Estimated by a model fitted to DFT

ML-predicted HSE06 predicts that the C_N-P_N pair in beta-Si3N4 (remark: shallow levels aren't counted) has a transition level for +2/+1 relative to the VBM of 0.52 eV.
surrogate HSE06 predicts that substitutional Cl on the O site immediately neighbouring Li substituting for Ga in β-Ga2O3 in C2/m (remark: shallow levels aren't counted) has a 0/-1 ionization level above the VBM of 1.33 eV.
surrogate HSE06 predicts that N on B's site next to a vacancy of B in bulk hexagonal BN (remark: shallow levels aren't counted) has a (0/-1) level measured from the valence band maximum of 2.67 eV.
surrogate HSE06 predicts that La substituting for C adjacent to one C atom in an interstitial position in 4H-SiC (remark: shallow levels aren't counted) has a transition level above valence band (0/-1) of 2.5 eV.
ML-estimated HSE06 predicts that the F_O-La_Zr complex in zircon (ZrSiO4) (remark: shallow levels aren't counted) has a position of the +1/0 level above the VBM of 0.22 eV.
ML-estimated HSE06 gives a nearest-neighbor pair of a N atom at an interstitial site and La replacing a Hf atom in monoclinic HfO2 (remark: shallow levels aren't counted) a location of ε(+2/+1) above the valence band edge of 1.24 eV.
ML-predicted HSE06 predicts that Ga on Sn's site next to interstitial Ni in tetragonal rutile SnO2 (remark: shallow levels aren't counted) has a +1/0 thermodynamic level (from VBM) of 2.43 eV.
estimated HSE06 gives the nearest-neighbour configuration of an interstitial C atom and the Li-on-Be substitution in wurtzite BeO (remark: shallow levels aren't counted) a 0/-1 thermodynamic level (from VBM) of 4.91 eV.
ML-predicted HSE06 predicts that Mn in place of one In atom next to interstitial H in crystalline InGaZnO4, with Ga and Zn ordered in rows (remark: shallow levels aren't counted) has a E(+2/+1) − E_VBM of 0.46 eV.
ML-predicted HSE06 predicts that P on Si's site next to interstitial H in diamond cubic Si (remark: shallow levels aren't counted) has a transition level above valence band (+2/0) of 0.08 eV.
surrogate HSE06 predicts that the Mo_Al-Sn_Al pair in alpha-Al2O3 (remark: shallow levels aren't counted) has a location of ε(+4/+3) above the valence band edge of 1.04 eV.
ML-predicted HSE06 predicts that Ag on the Zr sublattice paired with substitutional S on the O site at nearest-neighbour distance in m-ZrO2 (remark: shallow levels aren't counted) has a +1/-1 level relative to the VBM of 2.3 eV.